Within ML-r2SCAN+rVV10, the Nb(100)/ML Bi$_2$Se$_3$ junction is found to have an unrelaxed work of adhesion of 5.6 J m⁻².
CaAu$_2$F$_8$ (space group Pnnm) was studied in ML-DFT-r2SCAN (remark: without LO-TO splitting), where its highest optical phonon frequency at Γ equals 630 cm⁻¹.
Within ML-DFT-r2SCAN, LiNdSb$_4$N$_8$ (space group Pnma) is found to have an electron effective mass m* of 0.3 m₀.
glassy (HfO$_2$)$_{0.532}$(ZrO$_2$)$_{0.404}$(La$_2$O$_3$)$_{0.064}$ was studied in ML-r2SCAN+rVV10 (remark: a learned potential made the glass), where its density ρ equals 7.5 g/cm^3.
Within ML-r2SCAN with hybrid band edges, a B$_{0.7}$Al$_{0.3}$O$_{1.5}$/ML MoS$_2$ gate stack (remark: a learned potential made the glass; this method failed a lab check) is found to have a band offset CBM(B$_{0.7}$Al$_{0.3}$O$_{1.5}$) − CBM(MoS$_2$) of 3.2 eV.
Ag3Cd2NbO6 (space group C2/m) was studied in ML-DFT-HSE06, where its predicted bandgap equals 2.1 eV.
Within ML-r2SCAN+rVV10, CeSn$_2$O$_6$ (space group C2/m) is found to have a predicted bandgap of 2.0 eV.
La$_8$Zn$_{31}$CdSn$_2$ (space group Fm$\bar{3}$m) was studied in ML-DFT (LDA), where its elastic shear modulus equals 39 GPa.
The $\mathrm{Li_{Ca}}$ defect in Ca$_4$MgSi$_2$N$_6$ (space group Fddd) was studied in ML-r2SCAN with HSE06 band edges (remark: further charges may be stable), where its acceptor ionization energy (-1/0) equals 0.5 eV.
Within ML-HSE06 + SOC, an In$_{0.25}$Al$_{0.0625}$Ga$_{0.6875}$Sb/AlP heterostructure, coherently strained to (001)-oriented GaSb (remark: this method failed a lab check) is found to have a band offset VBM(In$_{0.25}$Al$_{0.0625}$Ga$_{0.6875}$Sb) − VBM(AlP) of 1.1 eV.
Bi$_4$N$_2$O$_3$ (space group C2/m) was studied in ML-DFT-HSE06, where its optical permittivity ε$_{opt}$ equals 7.5.
a film of Ge$_2$Sb$_2$Te$_5$(0001) on TiNiSn(110) was studied in ML-r2SCAN+rVV10 with HSE06 band edges, where its band offset VBM(Ge$_2$Sb$_2$Te$_5$) − VBM(TiNiSn) equals 0.3 eV.
Within ML-DFT-r2SCAN, Y$_3$Sn$_2$ (space group P4/mbm) is found to have a plasma energy ħω_p of 2.3 eV.
Within ML-DFT-r2SCAN, Fe$_3$CoNiPt (space group P4/mmm) is found to have a predicted bandgap of 0.0 eV.
Within ML-r2SCAN+rVV10 with HSE06 band edges, a film of BiOCl(001) on Ba$_2$PbO$_4$(110), lattice match 2 is found to have a band offset VBM(BiOCl) − VBM(Ba$_2$PbO$_4$) of -1.5 eV.
ScTaO$_3$S (space group C2/m) was studied in ML-r2SCAN+rVV10, where its bulk modulus equals 147 GPa.
Within ML-r2SCAN with HSE06 band edges, Si(100) covered by TiGa$_3$, with Al segregation (remark: this method failed a lab check) is found to have a φ$_{Bn}$ of 0.4 eV.
Within ML-r2SCAN+rVV10, the beta-NaFeO$_2$(010) surface is found to have an ionization energy of 4.5 eV.
Within ML-DFT-r2SCAN, Mg$_6$ZrMn$_2$Hg$_3$S$_{12}$ (space group P1) is found to have an electron effective mass m* of 0.9 m₀.
Within ML-DFT-HSE06, KNaNi$_2$O$_4$ (space group P4$_3$2$_1$2) is found to have a predicted bandgap of 2.8 eV.
the LiTlO$_2$(0001) surface (space group R$\bar{3}$m) (from the bulk band edges) was studied in ML-DFT-r2SCAN, where its ionization energy equals 5.5 eV.
Within ML-r2SCAN and r2SCAN+rVV10, SrAl$_2$Se$_4$ (space group I422) is found to have an optical permittivity ε$_{opt}$ of 5.0.
Within ML-r2SCAN with HSE06 band edges, VSn2 on GaAs(001) (remark: this method failed a lab check) is found to have a φ$_{Bn}$ of 0.8 eV.
Within ML-r2SCAN and r2SCAN+rVV10, CaCd$_2$Te$_3$ (space group Cc) is found to have a static dielectric constant ε$_0$ of 9.
glassy Ca$_{27}$Te$_{40}$Se$_{33}$ was studied in ML-r2SCAN+rVV10 (remark: a learned potential made the glass), where its E-modulus equals 27 GPa.
Si(100) covered by CaMg$_2$ was studied in ML-DFT-r2SCAN, where its interface energy equals 0.1 J m⁻².
the Pt$_2$Mn(30$\bar{1}$) surface (space group C2/m) was studied in ML-r2SCAN+rVV10, where its surface energy σ equals 2.1 J m⁻².
Na2Si3Bi12O25 (space group P42/mmc) was studied in ML-DFT-r2SCAN, where its electron effective mass m* equals 0.7 m₀.
the Cr(100)/ML SnSe$_2$ junction was studied in ML-r2SCAN+rVV10, where its unrelaxed work of adhesion equals 6.8 J m⁻².
PdCu on amorphous SiO2 was studied in ML-DFT-r2SCAN (remark: a learned potential made the glass), where its unrelaxed W$_{sep}$ equals 0.4 J m⁻².
a film of CuCrO$_2$(1$\bar{1}$02) on cubic HfO$_2$(111) was studied in ML-r2SCAN+rVV10 with HSE06 band edges, where its band offset VBM(CuCrO$_2$) − VBM(HfO$_2$) equals 2.1 eV.
a-Ta-B-Zr-O (cation ratio Ta:B:Zr = 66:31:3) was studied in ML-r2SCAN+rVV10 (remark: a learned potential made the glass), where its ΔE$_{form}$ equals -2.9 eV atom⁻¹.